Machine-learning estimates for possibly hypothetical materials (not calculations)

Ir(110) on top of CuInSe2(103) | ML-r2SCAN+rVV10 with HSE06 band edges (remark: this method failed a lab check) | electron Schottky barrier: 0.0 eV
BeSiAsP (I212121), Cr on Si's site | ML-DD-RSH-CAM (remark: further charges may be stable) | (0/+) charge transition level above the VBM: 0.0 eV
Fm-3m NbN(100) on R-3m B6O(10-11) | ML-r2SCAN+rVV10 with HSE06 band edges (remark: this method failed a lab check) | electron Schottky barrier: 1.6 eV
amorphous B52Na25K23 oxide | ML-r2SCAN+rVV10 (remark: a learned potential made the glass) | energy of formation ΔE_f: -2.4 eV atom⁻¹